At the ML-r²SCAN level, the TiNi–6H-SiC (0001̄) interface shows a specific interfacial energy of 1.12 J m-2.